* Ra₂SiO₄ (space group P2₁3), Pd_O center: ML-r²SCAN with HSE06 band edges (remark: further charges may be stable) donor level (1+/0) above Ev 2.34 eV
* La₃Ga₅O₁₂ (space group Ia3̄d), Oᵢ center: ML-hybrid DFT (HSE06) (remark: further charges may be stable) donor level (1+/0) above Ev 1.02 eV
* NaBaTiNbO₆ (space group R3m), Tiᵢ center: ML-hybrid DFT (HSE06) (remark: further charges may be stable) donor level (1+/0) above Ev 3.65 eV
* K₅AgP₂ (space group P6₃/mmc), Pᵢ center: ML-r²SCAN+rVV10 with HSE06 band edges (remark: further charges may be stable) donor level (1+/0) above Ev 0.37 eV
* MgZn7O8 (space group Cm), Nd on Zn's site: ML-r²SCAN with HSE06 band edges (remark: further charges may be stable; 4f levels left out) donor level (1+/0) above Ev 2.77 eV
* Sr2AsO2Br (space group R-3m), Cu on Sr's site: ML-hybrid DFT (HSE06) (remark: further charges may be stable) donor level (1+/0) above Ev 0.23 eV
* Li₃Ca₂Mn₄As₂P₃ (space group Ibam), Asᵢ center: ML-r²SCAN+rVV10 with HSE06 band edges (remark: further charges may be stable) donor level (1+/0) above Ev 0.50 eV
* BaHf2O5 (space group C2/m), Dy on Ba's site: ML-DD-RSH-CAM (remark: further charges may be stable; 4f levels left out) donor level (1+/0) above Ev 6.03 eV
* Ag₂SnTeS₂ (space group Imm2), La_Ag center: ML-hybrid DFT (HSE06) (remark: further charges may be stable) donor level (1+/0) above Ev 0.86 eV
* Cs₂LiAl₃F₁₂ (space group R3̄m), O_F center: ML-r²SCAN with HSE06 band edges (remark: further charges may be stable) donor level (1+/0) above Ev 1.56 eV
* AgCd₃GaS₅ (space group P1), Sr_Ag center: ML-hybrid DFT (HSE06) (remark: further charges may be stable) donor level (1+/0) above Ev 2.09 eV
* LiTiBO₄ (space group I4̄), V_O center: ML-r²SCAN with HSE06 band edges (remark: further charges may be stable) donor level (1+/0) above Ev 4.06 eV
* stannite Ag₂CdSnS₄, Ho_Cd center: ML-r²SCAN+rVV10 with HSE06 band edges (remark: further charges may be stable; 4f levels left out) donor level (1+/0) above Ev 1.28 eV
* BP (space group P6₃/mmc), V_B center: ML-hybrid DFT (HSE06) (remark: further charges may be stable) donor level (1+/0) above Ev 0.21 eV
* BaAl₂O(BO₃)₂ (space group R32), Y_Ba center: ML-hybrid DFT (HSE06) (remark: further charges may be stable) donor level (1+/0) above Ev 5.57 eV
* Sb₃O₂F₅ (space group P2/c), V_F center: ML-hybrid DFT (HSE06) (remark: further charges may be stable) donor level (1+/0) above Ev 3.18 eV
* CdBeTe₂ (space group Pna2₁), Cdᵢ center: ML-hybrid DFT (HSE06) (remark: further charges may be stable) donor level (1+/0) above Ev 1.44 eV
* SrGa2As2 (space group P2/m), Se on As's site: ML-DD-RSH-CAM (remark: further charges may be stable) donor level (1+/0) above Ev 0.83 eV
* Ag₃TaTe₄ (space group P4̄3m), Ca_Ag center: ML-DD-RSH-CAM (remark: further charges may be stable) donor level (1+/0) above Ev 1.49 eV
* Ba₃Ga₂Te₆ (space group C2/c), Ba_Ga center: ML-hybrid DFT (HSE06) (remark: further charges may be stable) donor level (1+/0) above Ev 0.47 eV
* In₃FeO₆ (space group Ia3̄), V_O center: ML-r²SCAN with HSE06 band edges (remark: further charges may be stable) donor level (1+/0) above Ev 2.48 eV
* Ac₄N₂O₃ (space group C2/c), V_O center: ML-r²SCAN+rVV10 with HSE06 band edges (remark: further charges may be stable) donor level (1+/0) above Ev 1.95 eV
* Cs₂(OH)Cl (space group P2₁/m), Ta_H center: ML-DD-RSH-CAM (remark: further charges may be stable) donor level (1+/0) above Ev 5.65 eV